Values estimated by a neural network for materials that may not exist (not calculations)

When TiAl3 on AlAs(001) is calculated with ML-r2SCAN with HSE06 band edges (remark: this method failed a lab check), the n-type Schottky barrier is 0.69 eV.
When Ni3B on Si(111), with segregated As is calculated with ML-r2SCAN with HSE06 band edges (remark: this method failed a lab check), the n-type Schottky barrier is 0.44 eV.
When HfSn on a Ge(110) substrate is calculated with ML-r2SCAN with HSE06 band edges (remark: this method failed a lab check), the n-type Schottky barrier is 0.49 eV.
We ran ML-r2SCAN with HSE06 band edges on Ti3Pt5 on GaN(000-1) (remark: this method failed a lab check) and found that its n-type Schottky barrier is 1.12 eV.
We ran ML-r2SCAN with HSE06 band edges on ScH2 on ZnSe(110) (remark: this method failed a lab check) and found that its n-type Schottky barrier is 0.54 eV.
We ran ML-r2SCAN with HSE06 band edges on Ti3Au on InAs(001) (remark: this method failed a lab check) and found that its n-type Schottky barrier is -0.40 eV.
When AuCu on an O-terminated diamond(111) substrate is calculated with ML-r2SCAN with HSE06 band edges (remark: this method failed a lab check), the n-type Schottky barrier is 3.82 eV.
When Mg on a GaN(0001) substrate is calculated with ML-r2SCAN with HSE06 band edges (remark: this method failed a lab check), the n-type Schottky barrier is 0.75 eV.
When ScIn3 on ZnSe(110) is calculated with ML-r2SCAN with HSE06 band edges (remark: this method failed a lab check), the n-type Schottky barrier is 0.58 eV.
We ran ML-r2SCAN with HSE06 band edges on NbH2 on a 4H-SiC(000-1) substrate (remark: this method failed a lab check) and found that its n-type Schottky barrier is 1.18 eV.
We ran ML-r2SCAN with HSE06 band edges on TaIr on a CdZnTe2(110) substrate (remark: this method failed a lab check) and found that its n-type Schottky barrier is 0.42 eV.
We ran ML-r2SCAN with HSE06 band edges on Hf3Ge2 on an AlGaN2(0001) substrate (remark: this method failed a lab check) and found that its n-type Schottky barrier is 0.89 eV.
When Mg2Au on c-BN(110) is calculated with ML-r2SCAN with HSE06 band edges (remark: this method failed a lab check), the n-type Schottky barrier is 2.22 eV.
We ran ML-r2SCAN with HSE06 band edges on W5Si3 on a 4H-SiC(000-1) substrate (remark: this method failed a lab check) and found that its n-type Schottky barrier is 1.45 eV.
We ran ML-r2SCAN with HSE06 band edges on WRh3 on ZnO(10-10) (remark: this method failed a lab check) and found that its n-type Schottky barrier is 0.14 eV.
We ran ML-r2SCAN with HSE06 band edges on Mo5Si3 on a SiGe(110) substrate (remark: this method failed a lab check) and found that its n-type Schottky barrier is 0.67 eV.
We ran ML-r2SCAN with HSE06 band edges on ScGa3 on a CdZnTe2(110) substrate (remark: this method failed a lab check) and found that its n-type Schottky barrier is 0.47 eV.
When TiPt8 on ZnO(10-10) is calculated with ML-r2SCAN with HSE06 band edges (remark: this method failed a lab check), the n-type Schottky barrier is -0.03 eV.
When RhPb on a SiGe(110) substrate is calculated with ML-r2SCAN with HSE06 band edges (remark: this method failed a lab check), the n-type Schottky barrier is 0.77 eV.
When RhPb2 on a 3C-SiC(110) substrate is calculated with ML-r2SCAN with HSE06 band edges (remark: this method failed a lab check), the n-type Schottky barrier is 0.69 eV.
When Hf on GaN(000-1) is calculated with ML-r2SCAN with HSE06 band edges (remark: this method failed a lab check), the n-type Schottky barrier is 0.33 eV.
When Pd5B2 on a SiGe(110) substrate is calculated with ML-r2SCAN with HSE06 band edges (remark: this method failed a lab check), the n-type Schottky barrier is 0.74 eV.
We ran ML-r2SCAN with HSE06 band edges on Zr3Ga2 on an AlSb(001) substrate (remark: this method failed a lab check) and found that its n-type Schottky barrier is 0.92 eV.
We ran ML-r2SCAN with HSE06 band edges on MoRh3 on an InAs(001) substrate (remark: this method failed a lab check) and found that its n-type Schottky barrier is -0.28 eV.
When NiGa on a c-BN(110) substrate is calculated with ML-r2SCAN with HSE06 band edges (remark: this method failed a lab check), the n-type Schottky barrier is 2.71 eV.
We ran ML-r2SCAN with HSE06 band edges on PdCu3 on a GaAs(110) substrate (remark: this method failed a lab check) and found that its n-type Schottky barrier is 0.67 eV.
When NbGa3 on a Si(111) substrate is calculated with ML-r2SCAN with HSE06 band edges (remark: this method failed a lab check), the n-type Schottky barrier is 0.53 eV.
We ran ML-r2SCAN with HSE06 band edges on YRh on an AlGaN2(0001) substrate (remark: this method failed a lab check) and found that its n-type Schottky barrier is 1.29 eV.
When Ta2AlC on a GaN(10-10) substrate is calculated with ML-r2SCAN with HSE06 band edges (remark: this method failed a lab check), the n-type Schottky barrier is 0.70 eV.
When YIr on a Si(111) substrate is calculated with ML-r2SCAN with HSE06 band edges (remark: this method failed a lab check), the n-type Schottky barrier is 0.33 eV.
When TaMoN on AlN(10-10) is calculated with ML-r2SCAN with HSE06 band edges (remark: this method failed a lab check), the n-type Schottky barrier is 2.66 eV.
When YPd3 on a GaN(000-1) substrate is calculated with ML-r2SCAN with HSE06 band edges (remark: this method failed a lab check), the n-type Schottky barrier is 1.01 eV.